# Values estimated by a neural network for materials that may not exist

ML-DFT-r2SCAN run on BaLaSn2Cu2 intermetallic (P-3m1) finished: reflectance at a wavelength of 633 nm = 44.6 %
ML-r2SCAN+rVV10 run on iron osmium telluride Fe2OsTe8 (P-1) finished: elastic modulus (E) = 82 GPa
ML-DFT-r2SCAN run on Y3Mg3Al5Pd4Pt (Pmm2) finished: transverse sound velocity = 2.46 km/s
ML-DFT-r2SCAN run on ScV2Ce2 intermetallic (I4/mmm) finished: unscreened Drude plasma frequency ħω_p = 2.64 eV
ML-DFT-r2SCAN run on silver indium boride Ag21In2B6 (Fm-3m) finished: elastic modulus (E) = 91 GPa
ML-DFT-r2SCAN run on MgOsCuSn intermetallic (F-43m) finished: reflectivity at the dip wavelength = 36.6 %
ML-DFT-r2SCAN run on ScNbCo2 intermetallic (P4/mmm) finished: longitudinal sound velocity = 5.84 km/s
ML-DFT-r2SCAN run on Si3CBi (Cmcm) finished: unscreened Drude plasma frequency ħω_p = 3.71 eV
ML-DFT-r2SCAN run on cesium rubidium potassium fluoride Cs3RbK2F6 (C2/m) finished: negative ratio of transverse to axial strain = 0.313
ML-DFT-r2SCAN run on AlGaBSbS4 (P-1) finished: energy difference between the first and second conduction bands = 0.42 eV
ML-r2SCAN+U run on LiMn(HPO4)2 (P21) finished: estimated ∂E_g/∂(ln V) = -0.34 eV
ML-DFT-r2SCAN run on zirconium silver telluride Zr6AgTe2 (P-62m) finished: elastic constant C44 = 61.4 GPa